Predictions of a model fitted to DFT for known or invented materials:

- interface of PbTiO3 with KSbO3 on SrTiO3(001): an ML model of a dielectric-dependent hybrid+SOC (remark: this method failed a lab check) CBO (KSbO3 relative to PbTiO3) -2.4 eV